Throughout this document, values are a machine-learned model's estimates of what the named functional would produce, not calculations or measurements. Some random noise has been added.

At the ML-predicted r2SCAN+rVV10 level, the work of separation (relaxed, with the impurity staying on whichever surface gives the lower energy) for rutile-type IrO₂(110) coated with Ni(111), with S at an areal density of 11.3 nm^-2 at the boundary (remark: this method has passed no lab check, and failed one on pairs that react) is 1.2 J m⁻².
Within the ML-predicted HSE approximation, the trap binding energy (last interstitial only, all species neutral, positive if trapped) for the Sc interstitial attached to a complex of one vacancy and one Sb on adjoining lattice sites in elemental silicon takes the value 3.2 eV.
The ML-predicted HSE prediction for the binding energy (neutral pair from neutral constituents, positive if bound) of the Cu(Si)-Alᵢ associate in silicon is 2.84 eV.
Property: segregation energy (energy change on moving the dopant from inside the semiconductor to its most stable interface site); system: one S atom in place of a host Si atom at the interface between V and SiGe(110) (remark: an idealized interface); ML-predicted r²SCAN value: -3.1 eV.
For the dopant-decorated vacancy Se2Be2V in diamond-cubic Ge, ML-predicted HSE gives the total complex binding energy (summed formation energies of the neutral constituents minus that of the neutral cluster) as 6.2 eV.
The ML-predicted HSE binding energy of the added interstitial for interstitial Cl attached to the vacancy-dopant cluster Te2V in Si (remark: all defects neutral) is 3.6 eV.
Going by ML-predicted r2SCAN+rVV10, the work of separation after relaxation for the Bi(0001)-on-TaN-terminated TaN(10-11) (tungsten carbide type) interface carrying Cl at an areal density of 7.9 nm^-2 (remark: this method has passed no lab check, and failed one on pairs that react) should be about 0.25 J m⁻².
Estimated Eb (neutral defects, > 0 is attractive) for a pair made of tungsten incorporated on the germanium sublattice and bromine incorporated on the silicon sublattice in zinc-blende Si0.5Ge0.5 (atomically ordered alloy) (ML-predicted HSE): about 2.0 eV.
The predicted binding energy (positive if they attract) (between neutral defects) for Ag on In's site next to H on P's site in zinc-blende InP (F-43m), using ML-predicted HSE, is 1.2 eV.
If you need the pairing energy (positive if bound) for neutral pair from neutral constituents for the Br–Ga complex (Br$_\text{O}$–Ga$_\text{Al}$) in corundum (alumina), ML-predicted HSE gives 1.2 eV.
At the ML-predicted HSE level, the pair binding energy (> 0 is attractive) for neutral defects for Ca on Ga's site next to interstitial Ta in InGaZnO4 (P2/m, an ordered alloy) is 4.0 eV.
As for In(101) on Mo-terminated cubic perovskite-type SrMoO₃(001) with 11.5 atoms/nm² of C trapped beneath the film (remark: this method has passed no lab check, and failed one on pairs that react), the interfacial work of separation (both surfaces relaxed, impurity retained by the one that binds it more strongly) with ML-predicted r2SCAN+rVV10 comes out at 0.7 J m⁻².
Evaluating the complex binding energy for neutral defects (positive if bound) for the O_Ge-Ba_Ge complex in germanium with ML-predicted HSE gives 2.9 eV.
